Within ML-DFT (r2SCAN), triclinic Hf3TaMn8 (P1, #1) is found to have a ΔHf of -0.11 eV atom⁻¹.